Estimated by a model fitted to DFT

Within ML-estimated r2SCAN+rVV10, the rhombohedral nickel(II) sulfide (02-21)/hexagonal Ti3Se4(10-10) interface is found to have a work of separation of 1.79 J/m².

the Cu3Au-type PaIr3(110)/fcc thorium(100) interface was studied in ML-estimated r2SCAN+rVV10, where its work of separation equals 4.92 J/m².

P-6m2 MoP(10-10) on P42/mnm MnO2(100) was studied in ML-estimated r2SCAN+rVV10 (remark: this method failed a lab check: work of separation), where its work of separation equals 1.38 J/m².

the B2 VTc(110)/cubic thulium oxide (110) interface was studied in ML-estimated r2SCAN+rVV10 (remark: this method failed a lab check: work of separation), where its work of separation equals 2.31 J/m².

the α-Ga(001)/cubic niobium-tin(100) interface was studied in ML-estimated r2SCAN+rVV10, where its work of separation equals 3.24 J/m².

the yttrium fluoride (111)/molybdenum(110) interface was studied in ML-estimated r2SCAN+rVV10 (remark: this method failed a lab check: a work of adhesion's change between two substrates), where its work of separation equals 0.79 J/m².

the tetragonal iron platinum (100)/orthorhombic Zr2Se(100) interface was studied in ML-estimated r2SCAN+rVV10, where its work of separation equals 3.39 J/m².

the hexagonal tungsten carbide (10-10)/zinc-blende beryllium telluride (100) interface was studied in ML-estimated r2SCAN+rVV10 (remark: this method failed a lab check: work of separation), where its work of separation equals 1.5 J/m².

the α-MoGe2(100)/trigonal lanthanum oxide (0001) interface was studied in ML-estimated r2SCAN+rVV10 (remark: this method failed a lab check: work of separation), where its work of separation equals 0.98 J/m².

Ta(110) on W-ended W2B(001) (CuAl2 structure) was studied in ML-estimated r2SCAN+rVV10 (remark: this method has passed no lab check, and failed one on pairs that react), where its work of separation equals 6.11 J/m².

the hexagonal tantalum diboride (10-11)/fcc nickel(100) interface was studied in ML-estimated r2SCAN+rVV10, where its work of separation equals 4.11 J/m².

Within ML-estimated r2SCAN+rVV10, the cubic LaZn(110)/C15 YPt2(110) interface is found to have a work of separation of 3 J/m².